Estimates from a network trained on simulations for possibly hypothetical materials

Calculations on Zn3In2RuW2N2 [P2] with ML-r2SCAN meta-GGA yield a reflectivity at 450 nm of 53.9 %.